# Output of a DFT surrogate for materials that may not exist (not first-principles results)

formula & functional & valence band lineup (PbTe measured from ScVO4) [eV] \\
\hline
PbTe (110) on top of ScVO4 (100) & ML-r²SCAN+rVV10 with HSE06 band edges & 3.7 \\